{"compound": "Fe81W11B8 glass", "method": "ML-DFT-r2SCAN", "remark": "a learned potential made the glass", "ΔE_form [eV atom⁻¹]": 0.18}